Properties predicted by machine learning for materials that may not exist (not first-principles results)

crystal & symmetry & theory & hole mass [m_e] \\
\hline
chloryl fluoride & P2$_1$2$_1$2$_1$, orthorhombic & ML-DFT (r2SCAN) & 5.9 \\
Ra$_2$ScPuO$_6$ & Fm$\bar{3}$m, cubic & ML-DFT (r2SCAN) & 6.5 \\
KCa$_7$Tl$_4$I$_{16}$Cl$_3$ & P2/c, monoclinic & ML-r²SCAN+rVV10 & 1.90 \\
FrCsCeBr$_6$ & I$\bar{4}$, tetragonal & ML-r²SCAN+rVV10 & 8.3 \\